Machine-learning estimates (not first-principles results).

Na3TeCl7 (Cm) by ML-r2SCAN+rVV10 → estimated E$_{g}$ (direct) 3.19 eV
monoclinic Ag$_{2}$PtCa$_{2}$ (P2/m) by ML-r²SCAN → elastic stiffness constant C$_{12}$ 47 GPa